# Predictions of a model fitted to DFT for real and hypothetical materials

Crystal, Symmetry, Case, Method, Remark, Result
NaInCl4, "C2/m, monoclinic", -, ML-r2SCAN+rVV10, -, effective mass of electrons 0.65 m_0
LaPd3S4, "Pm-3n, cubic", -, ML-r²SCAN, -, estimated energy gap 0.00 eV
Mg0.58Si0.23Al0.19O1.325 glass, -, -, an ML model of a learned potential, -, dens. 2.80 g/cm3
Ti2Fe2Zn, Immm, "neutral Ti vacancy, Ti-rich", ML-r²SCAN, -, E_f 2.68 eV
Ba3PtIn, "C2/m, monoclinic", -, ML-r²SCAN, -, formation enthalpy -0.58 eV atom⁻¹
La3Ga7Bi2F2, "I4_1/amd, tetragonal", -, ML-r²SCAN, -, formation enthalpy -1.19 eV atom⁻¹
Y5Rh2Au2, "Cmce, orthorhombic", (001) facet, ML-r²SCAN, -, work function Φ 3.05 eV
Zn0.76Al0.17Mg0.07O1.085 glass, -, -, ML-r²SCAN, a learned potential made the glass, static dielectric constant 11.1
Ba5Pt2O9, "P321, trigonal", C-on-O substitution, ML-r2SCAN with HSE06 band edges, further charges may be stable, (0/+) level relative to the valence band maximum 0.92 eV
Fmmm Cs2P3(111) on P63/mmc YSF(0001), -, -, ML-r2SCAN+rVV10 with HSE06 band edges, -, valence band lineup (film measured from the substrate) 2.83 eV
HfSi/ZnO (0001) interface, -, -, ML-r2SCAN with HSE06 band edges, this method failed a lab check, Schottky barrier height for electrons -0.86 eV
Nd2Rh5B4, "Fmmm, orthorhombic", -, ML-r²SCAN, -, intrinsic resistivity at 300 K 43.5 uOhm cm
Sr5In2Al3Se, "P-6m2, hexagonal", -, ML-r²SCAN, -, plasma frequency 2.08 eV
KLi4V3F12, "Im-3, cubic", -, ML-HSE06, -, estimated energy gap 0.06 eV
Au2O(SeO3)2, "Pba2, orthorhombic", H-on-O substitution, ML-r2SCAN+rVV10 with HSE06 band edges, further charges may be stable, (0/+) level relative to the valence band maximum 1.66 eV
InGa2Sb3, "Cmc2_1, orthorhombic", -, ML-r2SCAN+rVV10, -, bulk modulus 51.6 GPa